hexagonal Zr₂Ti₂GaC₃ (P6₃/mmc, No. 194) by ML-DFT (PBEsol) → formation energy -0.9 eV/atom
non-crystalline SiO₂-Al₂O₃-Y₂O₃ (27.4 mol% Al₂O₃ and 9.6 mol% Y₂O₃, balance SiO₂) by ML-r2SCAN meta-GGA (remark: a learned potential made the glass) → predicted gap with tail states 4.6 eV
tetragonal InLuAs₂(100) (P4̄m2, No. 115) by ML-r2SCAN+rVV10 → surface energy 0.8 J/m2
Ba8Au4Zn (C2/m) by ML-r2SCAN meta-GGA → plasma frequency 1.8 eV